# Properties predicted by machine learning for possibly hypothetical materials

With ML-r2SCAN+rVV10, we obtain for Se42Ge27As16Sn15 glass (remark: a learned potential made the glass) a modulus of elasticity of 29.3 GPa. Calculations on amorphous Zr90Nb10 with ML-r²SCAN (remark: a learned potential made the glass) yield a mass density ρ_m of 6.68 g cm⁻³. With ML-r²SCAN, we obtain for Nb3C2HS (P-3m1) a formation energy from the elements of -0.72 eV atom⁻¹. With ML-r²SCAN, we obtain for Al0.96Zn0.04O0.9N0.39 glass (remark: a learned potential made the glass) a DC dielectric constant of 9.2.